Estimates for ideal, clean interfaces

With surrogate r2SCAN+rVV10, we obtain for Pn-3m SiC2N4(100) on I-42d AgInTe2(001) a work of separation of 1.55 J/m².
Calculations on GaSb(110) with a SiB₃(100) overlayer with surrogate r2SCAN+rVV10 yield a work of separation of 2.16 J/m².
Calculations on TiTe₂(0001) with a Ti₂GaC(0001) overlayer with surrogate r2SCAN+rVV10 yield a work of separation of 2.41 J/m².
Calculations on YH₂(111) with a Pd₃Sn(111) overlayer with surrogate r2SCAN+rVV10 yield a work of separation of 2.18 J/m².
Calculations on CoAl(100) with an Y₃Ge₅(011) overlayer with surrogate r2SCAN+rVV10 yield a work of separation of 4.5 J/m².
With surrogate r2SCAN+rVV10, we obtain for a film of Cu(111) on Ta₂Si(101) (remark: this method has passed no lab check, and failed one on pairs that react) a work of separation of 3.47 J/m².
Calculations on TbHg(110) with a VP(101̄0) overlayer with surrogate r2SCAN+rVV10 yield a work of separation of 2.32 J/m².
Calculations on BaCu₂O₂(100) with a Pt₂Ge(112̄1) overlayer with surrogate r2SCAN+rVV10 (remark: this method failed a lab check: work of separation) yield a work of separation of 1.3 J/m².